Crystal & Space group & Method & Stiffness coefficient c$_{12}$ [GPa] \\
\hline
MgPtF$_6$ & No. 148 & ML-r²SCAN+U & 5 \\